Estimates for ideal, clean interfaces

surrogate r2SCAN+rVV10 gives the orthorhombic BaAg$_{2}$ (112)/tetragonal Mo$_{3}$B$_{2}$ (110) interface a work of separation of 2.7 J m⁻².
surrogate r2SCAN+rVV10 gives Pm-3m KZnF3(110) on Fm-3m HoN(100) a work of separation of 1.05 J m⁻².
surrogate r2SCAN+rVV10 gives the cubic GaAs (110)/cubic Ge (111) interface a work of separation of 1.29 J m⁻².
surrogate r2SCAN+rVV10 gives the tetragonal TaP (103)/rhombohedral Sb$_{2}$Te$_{3}$ (0001) interface (remark: this method failed a lab check: work of separation) a work of separation of 0.55 J m⁻².
surrogate r2SCAN+rVV10 predicts that the tetragonal YSi$_{2}$ (001)/tetragonal Sn (110) interface has a work of separation of 1.55 J m⁻².
surrogate r2SCAN+rVV10 gives the hexagonal PbI$_{2}$ (0001) [4H polytype]/trigonal MgBr$_{2}$ (0001) interface a work of separation of 0.15 J m⁻².
surrogate r2SCAN+rVV10 gives the rock-salt ErAs (100)/tetragonal MgH$_{2}$ (100) interface (remark: this method failed a lab check: work of separation) a work of separation of 0.63 J m⁻².
surrogate r2SCAN+rVV10 predicts that the tetragonal InBi (001)/cubic SrF$_{2}$ (111) interface (remark: this method failed a lab check: work of separation) has a work of separation of 0.23 J m⁻².
surrogate r2SCAN+rVV10 predicts that the tetragonal Hf$_{2}$Si (101)/tetragonal CuGaSe$_{2}$ (110) interface (remark: this method failed a lab check: work of separation) has a work of separation of 1.89 J m⁻².
surrogate r2SCAN+rVV10 predicts that Sr(111) on YTaO4(010) (M′-fergusonite structure) (remark: this method failed a lab check: a work of adhesion's change between two substrates) has a work of separation of 0.87 J m⁻².
surrogate r2SCAN+rVV10 predicts that the L12 ThRh$_{3}$ (111)/hexagonal Pd$_{2}$Si (0001) interface has a work of separation of 3.41 J m⁻².
surrogate r2SCAN+rVV10 gives the rutile RuO$_{2}$ (100)/tetragonal SnO$_{2}$ (110) interface (remark: this method failed a lab check: work of separation) a work of separation of 1.06 J m⁻².
surrogate r2SCAN+rVV10 predicts that the orthorhombic IrSi (011)/tetragonal TiAlN$_{2}$ (001) [rock salt (100)] interface has a work of separation of 2.55 J m⁻².
surrogate r2SCAN+rVV10 gives the hexagonal Nb$_{3}$Te$_{4}$ (10$\bar{1}$0)/cubic AuZn (100) interface a work of separation of 1.49 J m⁻².
surrogate r2SCAN+rVV10 predicts that P63/mmc Mg(10-11) on C2/c LiTa3O8(110) (remark: this method failed a lab check: work of separation) has a work of separation of 0.88 J m⁻².
surrogate r2SCAN+rVV10 gives Fddd TiSi2(010) on P3221 SiO2(10-10) (remark: this method failed a lab check: work of separation) a work of separation of 2.12 J m⁻².
surrogate r2SCAN+rVV10 predicts that the FeB-type ZrGe (001)/orthorhombic Y$_{3}$TaO$_{7}$ (010) interface (remark: this method failed a lab check: work of separation) has a work of separation of 1.42 J m⁻².
surrogate r2SCAN+rVV10 predicts that Fm-3m Cu(100) on R-3m KLaTe2(10-14) (remark: this method failed a lab check: work of separation) has a work of separation of 1.01 J m⁻².
surrogate r2SCAN+rVV10 gives the hexagonal Sm (0001)/tetragonal TiGa$_{3}$ (001) interface a work of separation of 2.83 J m⁻².
surrogate r2SCAN+rVV10 predicts that the tetragonal Ni$_{3}$P (100)/L12 ScRh$_{3}$ (100) interface has a work of separation of 3.93 J m⁻².
surrogate r2SCAN+rVV10 predicts that the tetragonal VNi$_{3}$ (112)/cubic BaF$_{2}$ (111) interface (remark: this method failed a lab check: work of separation) has a work of separation of 0.8 J m⁻².
surrogate r2SCAN+rVV10 gives Os (0001) bonded to LiYF$_{4}$ (101) (remark: this method failed a lab check: a work of adhesion's change between two substrates) a work of separation of 0.64 J m⁻².
surrogate r2SCAN+rVV10 gives the cubic ZrB$_{12}$ (111)/hexagonal Tc (10$\bar{1}$1) interface a work of separation of 6.08 J m⁻².
surrogate r2SCAN+rVV10 predicts that Im-3m Li(110) on R-3c Cr2O3(0001) (remark: this method failed a lab check: work of separation) has a work of separation of 3.49 J m⁻².